Surrogate-model predictions

{"compound": "diamond cubic Si", "space_group": "Fd-3m", "system": "substitutional La on the Si site immediately neighbouring In at a site normally held by Si", "method": "ML-HSE06", "binding energy evaluated at the valence band's top [eV]": 1.5}
{"compound": "orthorhombic Si2N2O", "system": "interstitial Li next to interstitial Na", "method": "ML-estimated HSE06", "defect-pair binding energy for Li_i(-1) + Na_i(-1) → Li_i–Na_i(-2) [eV]": -0.2}
{"compound": "B4 ZnO", "system": "C replacing an O atom next to a H interstitial", "method": "estimated HSE06", "binding energy (positive if they attract) (between neutral defects) [eV]": 1.97}
{"compound": "SiGe, ordered as zinc blende (the real alloy is random)", "system": "W substituting for Ge in the first coordination shell of Pd occupying one Si site", "method": "ML-estimated HSE06", "association energy for Pd_Si(-1) + W_Ge(+1) → Pd_Si–W_Ge(0) [eV]": 1.42}